Estimated by a model fitted to DFT

{"compound": "cubic Mg₂Ge (110) deposited on rhombohedral TiNb₃O₆ (101̄1)", "method": "surrogate r²SCAN+rVV10", "work of separation [J/m2]": 1.15}
{"compound": "tetragonal TaO₂ (100) deposited on hexagonal WS₂ (0001)", "method": "surrogate r²SCAN+rVV10", "remark": "this method failed a lab check: work of separation", "work of separation [J/m2]": 0.23}
{"compound": "C15 HfMo₂ (100) deposited on fcc Pt (110)", "method": "surrogate r²SCAN+rVV10", "work of separation [J/m2]": 6.66}
{"compound": "P-31m Ta2N(0001) on P42/mnm MgH2(101)", "method": "surrogate r²SCAN+rVV10", "remark": "this method failed a lab check: work of separation", "work of separation [J/m2]": 2.81}
{"compound": "C2/m Ni3Sn4(20-1) on Cmc21 ZrGeTe4(010)", "method": "surrogate r²SCAN+rVV10", "remark": "this method failed a lab check: work of separation", "work of separation [J/m2]": 0.64}
{"compound": "hexagonal Zn (0001) deposited on cubic BP (110)", "method": "surrogate r²SCAN+rVV10", "remark": "this method failed a lab check: work of separation", "work of separation [J/m2]": 1.28}
{"compound": "tetragonal TiAl (110) deposited on cubic HfW₂ (100)", "method": "surrogate r²SCAN+rVV10", "work of separation [J/m2]": 4.28}
{"compound": "fcc Cu (111) deposited on monoclinic Ag₂SiS₃ (001)", "method": "surrogate r²SCAN+rVV10", "remark": "this method failed a lab check: work of separation", "work of separation [J/m2]": 1.16}
{"compound": "CuZn(110) on V-ended V2AlC(0001) (211 MAX structure)", "method": "surrogate r²SCAN+rVV10", "remark": "this method has passed no lab check, and failed one on pairs that react", "work of separation [J/m2]": 4.09}
{"compound": "La (111)–ZrC (110) interface", "method": "surrogate r²SCAN+rVV10", "remark": "this method has passed no lab check, and failed one on pairs that react", "work of separation [J/m2]": 3.43}
{"compound": "trigonal SiTe₂ (101̄0) deposited on cubic SrTiO₃ (110)", "method": "surrogate r²SCAN+rVV10", "remark": "this method failed a lab check: work of separation", "work of separation [J/m2]": 0.26}
{"compound": "cubic FeRh (111) deposited on cubic SrMg (100)", "method": "surrogate r²SCAN+rVV10", "work of separation [J/m2]": 3.17}
{"compound": "body-centered tetragonal In (101) deposited on fcc Ni (110)", "method": "surrogate r²SCAN+rVV10", "work of separation [J/m2]": 3.08}
{"compound": "Td-WTe₂ (001) deposited on orthorhombic PdGe (111)", "method": "surrogate r²SCAN+rVV10", "work of separation [J/m2]": 1.13}
{"compound": "β-Ag₂MoO₄ (110) deposited on cubic NaCl (110)", "method": "surrogate r²SCAN+rVV10", "work of separation [J/m2]": 0.7}
{"compound": "γ′-Cu₃Al (001) deposited on cubic RuAl (100)", "method": "surrogate r²SCAN+rVV10", "work of separation [J/m2]": 4.42}
{"compound": "cubic NiMnSb (111) deposited on hexagonal Ti₂InN (0001)", "method": "surrogate r²SCAN+rVV10", "work of separation [J/m2]": 3.62}
{"compound": "cubic ScPd₃ (100) deposited on cubic TbHg (100)", "method": "surrogate r²SCAN+rVV10", "work of separation [J/m2]": 3.37}
{"compound": "defect chalcopyrite ZnAl₂Te₄ (100) deposited on trigonal BaZnO₂ (011̄2)", "method": "surrogate r²SCAN+rVV10", "work of separation [J/m2]": 0.46}
{"compound": "P-3m1 La2O2S(01-11) on Pnma Li3PO4(100)", "method": "surrogate r²SCAN+rVV10", "work of separation [J/m2]": 0.59}
{"compound": "cubic LuNiSb (110) deposited on cubic MgRh₂O₄ (100)", "method": "surrogate r²SCAN+rVV10", "work of separation [J/m2]": 3.58}
{"compound": "monoclinic TaSb₂ (001) deposited on trigonal Ta₂C (0001)", "method": "surrogate r²SCAN+rVV10", "work of separation [J/m2]": 4.26}
{"compound": "cubic Ge (111) deposited on tetragonal BaHI (001)", "method": "surrogate r²SCAN+rVV10", "work of separation [J/m2]": 0.43}
{"compound": "cubic ZrRu (111) deposited on bcc Ta (111)", "method": "surrogate r²SCAN+rVV10", "work of separation [J/m2]": 6.62}
{"compound": "Y (0001)–BaWO₄ (001) interface", "method": "surrogate r²SCAN+rVV10", "remark": "this method failed a lab check: a work of adhesion's change between two substrates", "work of separation [J/m2]": 1.28}
{"compound": "Pm-3m TiRe(100) on P-3m1 Zr5Te6(10-11)", "method": "surrogate r²SCAN+rVV10", "work of separation [J/m2]": 2.75}
{"compound": "Fm-3m Ni(100) on Fm-3m BaO(100)", "method": "surrogate r²SCAN+rVV10", "remark": "this method failed a lab check: work of separation", "work of separation [J/m2]": 0.76}
{"compound": "Cmcm ScSi(010) on I-42d CuAlSe2(110)", "method": "surrogate r²SCAN+rVV10", "remark": "this method failed a lab check: work of separation", "work of separation [J/m2]": 1.36}
{"compound": "orthorhombic ThSe₂ (101) deposited on monoclinic As₂S₃ (010)", "method": "surrogate r²SCAN+rVV10", "work of separation [J/m2]": 0.28}
{"compound": "orthorhombic Au₂O₃ (100) deposited on rhombohedral YOF (0001)", "method": "surrogate r²SCAN+rVV10", "work of separation [J/m2]": 0.46}
{"compound": "B2 TbMg (110) deposited on antiperovskite Ti₃InN (100)", "method": "surrogate r²SCAN+rVV10", "work of separation [J/m2]": 2.42}
{"compound": "B2 TiRe (111) deposited on hexagonal BN (0001)", "method": "surrogate r²SCAN+rVV10", "remark": "this method failed a lab check: work of separation", "work of separation [J/m2]": 0.9}